Estimates, from a fitted model

Columns: ML-estimated temperature of fusion [K]; ML-estimated Young's modulus [GPa]; ML-estimated bulk modulus K [GPa]; ML-estimated θ_D [K]; ML-estimated mean atomic volume [Å³]
AlInO<sub>3</sub> is 2200 268 210 605 10.66
As<sub>2</sub>O<sub>6</sub>Sr is 1500 157 114 492 12.37
CsZnCl3 (P6522) is 650 17.4 13.7 153 30.7
Co<sub>2</sub>Zn<sub>17</sub> is 910 126 96 327 14.11
HfCo6Al6 is 1800 262 168 553 12.66
BeBr<sub>2</sub>Cs<sub>3</sub>Ge<sub>3</sub>I<sub>9</sub> is 670 16.2 11.7 116 41.1
Cu<sub>10</sub>La<sub>2</sub>S<sub>13</sub>Sb<sub>4</sub> is 1100 69 55 272 20.0
Ca2CuWO6 is 2000 169 141 425 11.61
Cs<sub>0.61</sub>Rb<sub>1.39</sub> is 320 2.04 2.29 49.1 97.2
AsBr3O (Pnma) is 330 14.6 9.7 132 28.5
LaO<sub>6</sub>P<sub>2</sub>Rb is 1300 63 51 325 15.87
ordered Sr<sub>0.5</sub>Ca<sub>0.5</sub>AgAsO<sub>4</sub> is 1300 80 79 328 14.14
NbAl2VP6O23 is 1100 77 32.2 461 13.57
F<sub>6</sub>K<sub>3</sub>La is 1200 40.8 33.5 286 19.34
SbF is 590 30.7 25.1 178 21.3
AlAu<sub>2</sub>F<sub>10</sub>K is 670 36.4 22.5 217 14.47
Eu<sub>4</sub>Ni<sub>2</sub>Sn<sub>5</sub> is 1300 74 52 213 25.8
GdSn is 1800 90 61 229 27.8
Se<sub>2</sub>Sr is 1400 59 47.0 232 28.1
Cl<sub>2</sub>MoO<sub>8</sub> is 380 25.4 15.5 235 15.06
Br<sub>6</sub>Na<sub>2</sub>Te is 740 17.5 15.5 141 32.0
Fe<sub>3</sub>GdPd<sub>2</sub> is 1600 140 129 304 16.01
CrTiIn is 1400 138 103 325 17.01
LiYb is 750 21.0 17.8 161 29.7